Estimated by a model fitted to DFT

| crystal | theory | remark | work of separation [J/m²] |
|---|---|---|---|
| K(110) [Im-3m] on a Bi2O3(10-1) [P21/c] substrate | estimated r2SCAN+rVV10 | this method failed a lab check: work of separation | 0.86 |
| Pnma Ca2Si(011) on Ia-3 Dy2O3(110) | estimated r2SCAN+rVV10 | - | 1.37 |
| P6/mmm ThNi2(10-11) on Pm-3m SrTiO3(110) | estimated r2SCAN+rVV10 | this method failed a lab check: work of separation | 1.66 |
| Mo2C(010) [Pbcn] on an Ir3Si(101) [I4/mcm] substrate | estimated r2SCAN+rVV10 | - | 4.97 |
| TmAu(100) [Pm-3m] on a Pt(100) [Fm-3m] substrate | estimated r2SCAN+rVV10 | - | 5.16 |
| Li(110)/MoO2(010) interface | estimated r2SCAN+rVV10 | this method has passed no lab check, and failed one on pairs that react | 2.58 |
| R-3 MgPSe3(0001) on F-43m BP(111)A | estimated r2SCAN+rVV10 | - | 0.97 |
| Fm-3m Li2Se(111) on I222 Ag2BaSnSe4(010) | estimated r2SCAN+rVV10 | - | 0.28 |
| R-3m TlBiTe2(01-12) on Fddd RuAl2(001) | estimated r2SCAN+rVV10 | - | 1.37 |
| Cu3Ge(100) [Pmmn] on a CoGe2(110) [Cmce] substrate | estimated r2SCAN+rVV10 | - | 2.31 |
| Sm(0001) [P63/mmc] on a PdTe(10-10) [P63/mmc] substrate | estimated r2SCAN+rVV10 | - | 2.63 |
| Fm-3m ZrN(100) on Fd-3m C(100) | estimated r2SCAN+rVV10 | this method failed a lab check: work of separation | 3.07 |
| HfC(100) [Fm-3m] on a Pt(111) [Fm-3m] substrate | estimated r2SCAN+rVV10 | - | 3.69 |
| Pnma GeSe(100) on P63mc CdSe(11-20) | estimated r2SCAN+rVV10 | - | 0.28 |
| P-43m Cu3TaSe4(110) on Fd-3m Ge(110) | estimated r2SCAN+rVV10 | - | 0.94 |
| Fm-3m Pb(100) on Fm-3m RbH(100) | estimated r2SCAN+rVV10 | this method failed a lab check: work of separation | 0.38 |
| NdCd(111) [Pm-3m] on a Li3P(0001) [P63/mmc] substrate | estimated r2SCAN+rVV10 | this method failed a lab check: work of separation | 1.14 |
| V3Sb(100) [Pm-3n] on a ThGe(100) [Fm-3m] substrate | estimated r2SCAN+rVV10 | - | 2.35 |
| YRh2(110) [Fd-3m] on a TmIn3(110) [Pm-3m] substrate | estimated r2SCAN+rVV10 | - | 3.08 |
| ZrH2(101) [I4/mmm] on a ZrGe(001) [Pnma] substrate | estimated r2SCAN+rVV10 | - | 2.04 |
| W(111) [Pm-3n] on a Ti2N(110) [P42/mnm] substrate | estimated r2SCAN+rVV10 | - | 5.36 |
| AgYTe2(001) [P-421m] on a ZrGeO4(001) [I41/a] substrate | estimated r2SCAN+rVV10 | - | 0.7 |
| Ti2AlC(0001) [P63/mmc] on a MnPt(001) [P4/mmm] substrate | estimated r2SCAN+rVV10 | - | 4.12 |
| P63/mmc TaS2(0001) on Pnma Cr3C2(100) | estimated r2SCAN+rVV10 | - | 2.59 |
| BaSrTi2O6(100) [I4mm] [perovskite (110)] on a LaInO3(100) [Pnma] substrate | estimated r2SCAN+rVV10 | - | 2.54 |
| Fm-3m Au(111) on Pm-3n Nb3Au(111) | estimated r2SCAN+rVV10 | - | 3.58 |
| R-3m Bi(0001) on P6422 TaSi2(10-10) | estimated r2SCAN+rVV10 | - | 1.13 |
| TiRu(110) [Pm-3m] on a RbLaS2(10-11) [R-3m] substrate | estimated r2SCAN+rVV10 | this method failed a lab check: work of separation | 1.4 |
| P-42m AgIn5Se8(001) on P212121 BaSiO3(001) | estimated r2SCAN+rVV10 | - | 0.44 |
| V2C(111) [Pbcn] on a ZrTe3(10-1) [P21/m] substrate | estimated r2SCAN+rVV10 | - | 2.64 |
| Si3Ge(112) [P-4m2] [diamond structure (110)] on an YScO3(001) [Pnma] substrate | estimated r2SCAN+rVV10 | - | 1.96 |
| Nb5N6(0001) [P63/mcm] on a MgMoN2(0001) [P63/mmc] substrate | estimated r2SCAN+rVV10 | this method failed a lab check: work of separation | 1.43 |